Estimated by a model fitted to DFT

## β-Ga2O3 (space group C2/m), extra H atom between lattice sites as a nearest neighbour of Na at a site normally held by Ga
estimated HSE06 results
remark: shallow levels aren't counted
(+1/0) level measured from the valence band maximum: 0.84 eV

## α-Al2O3, Be on the Al sublattice adjacent to a vacancy left by a missing Al atom
ML-predicted HSE06 results
remark: shallow levels aren't counted
+1/0 ionization level above the VBM: 1.11 eV

## silicon, interstitial Co atom next to Re occupying one Si site
surrogate HSE06 results
remark: shallow levels aren't counted
transition level above valence band (+1/0): 0.78 eV

## monoclinic ZrO2 (space group P21/c), F_O-O_Zr pair
ML-HSE06 results
remark: shallow levels aren't counted
ε(+2/+1) referenced to the valence band edge: 1.31 eV

## rutile SnO2, Cl_O-Na_Sn pair
surrogate HSE06 results
remark: shallow levels aren't counted
ε(+1/0) above the valence band maximum: 0.86 eV

## ZB GaAs, N_As-Cu_i pair
estimated HSE06 results
remark: shallow levels aren't counted
energy of the +1/-1 transition above the valence band top: 1.14 eV

## tetragonal SrTiO3, complex of Mg in place of one Ti atom and a P atom occupying an O site
estimated HSE06 results
remark: shallow levels aren't counted
(+1/-1) level measured from the valence band maximum: 2.12 eV

## diamond-cubic Ge (space group Fd-3m), S on Ge's site next to interstitial Cr
ML-estimated HSE06 results
remark: shallow levels aren't counted
transition level for +1/0 relative to the VBM: 0.59 eV

## cubic Y2O3 (space group Ia-3), one Ba atom in place of a host Y atom next to substitutional Ge on the Y site
estimated HSE06 results
remark: shallow levels aren't counted
+1/0 level relative to the VBM: 0.86 eV

## Hf0.5Zr0.5O2 in hafnia's polar orthorhombic form, with Hf and Zr in alternate (001) planes, La_Hf substitutional defect and a single W atom replacing Zr side by side
ML-HSE06 results
remark: shallow levels aren't counted
thermodynamic -4/-5 level above the valence band: 5.48 eV

## monoclinic HfO2 (space group P21/c), nearest-neighbor pair of Mg replacing a Hf atom and Li substituting for Hf
ML-predicted HSE06 results
remark: shallow levels aren't counted
transition level above valence band (-1/-3): 1.72 eV

## w-AlN, complex of tin replacing an aluminum atom and an extra, interstitial sodium atom
surrogate HSE06 results
remark: shallow levels aren't counted
transition level above valence band (-1/-2): 5.5 eV